This document contains no calculations or measurements, only machine-learned estimates of what each named method would give. Some random noise has been added.

For the association energy (neutral defects, positive means attraction) of a Pt-on-Ga substitution adjacent to the Fe interstitial in zinc-blende gallium(III) antimonide (F-43m), ML-estimated HSE yields 1.1 eV.
Within ML-estimated HSE, the pair binding energy (positive = bound) for neutral defects for an interstitial Sc atom next to substitutional La on the Zn site in B4 zinc oxide comes to 0.1 eV.
Estimated binding energy (neutral defects, > 0 is attractive) for a W-for-In substitution paired with a C-for-P substitution in zinc-blende indium phosphide (F-43m, #216) (ML-estimated HSE): 0.93 eV.
Within the ML-estimated HSE approximation, the binding energy (positive if they attract) (between neutral defects) for a complex of nitrogen substituting for oxygen and scandium at an interstitial site (N_O–Sc_i) in α-SnO (P4/nmm, tetragonal) takes the value 0.5 eV.
Density functional theory with ML-estimated HSE puts the E<sub>bind</sub> (neutral pair from neutral constituents, energy cost of separating the pair) for a nearest-neighbor Ag<sub>i</sub>–W<sub>Si</sub> pair in Si<sub>2</sub>N<sub>2</sub>O (Cmc2<sub>1</sub>, no. 36) at 4.05 eV.
Here the pair binding energy for neutral pair from neutral constituents (positive if bound) for interstitial Al next to interstitial W in Si2N2O (Cmc21) is given by ML-estimated HSE as 2.11 eV.
For the E_bind for neutral defects (positive = bound) of the H-Mo pair (H_S–Mo_i) in zinc-blende SZn (F-43m), ML-estimated HSE yields about 3.0 eV.
For the vacancy-Co pair (V_O–Co_Zn) in B4 ZnO, the binding energy of the complex for neutral pair from neutral constituents (> 0 is attractive) at the ML-estimated HSE level of theory is 1.0 eV.
Within ML-estimated HSE, the binding energy (positive if they attract) (between neutral defects) for bismuth replacing tellurium adjacent to platinum replacing zinc in zinc-blende ZnTe comes to 2.42 eV.
ML-estimated HSE puts the E<sub>bind</sub> (neutral defects, isolated defects minus complex) for the Hf<sub>N</sub>–Te<sub>O</sub> complex in sinoite (disilicon dinitride oxide) at 1.2 eV.
Within ML-estimated HSE, the binding energy (positive if they attract) (between neutral defects) for an interstitial Co atom neighboring an interstitial N atom in GaSb-I comes to 1.67 eV.
ML-estimated HSE puts the binding energy (positive means attraction) for neutral defects for Sr on Al's site next to interstitial Nb in theta-Al2O3 (C2/m) at 6.1 eV.
ML-estimated HSE association energy (energy released on pairing, with all species neutral) for a single zinc adatom and an extra zirconium atom on the monolayer side by side in 1L MoSe₂: 0.8 eV.
